ML estimates for materials that may not exist (not simulated directly)

two-layer Cr₂Te₂Se
functional: ML-r2SCAN+rVV10
remark: this method failed a lab check
ideal work of separation: 0.356 J/m²

two-layer CdFe₄N₂H₄I₂
functional: ML-r2SCAN+rVV10
remark: this method failed a lab check
ideal work of separation: 0.312 J/m²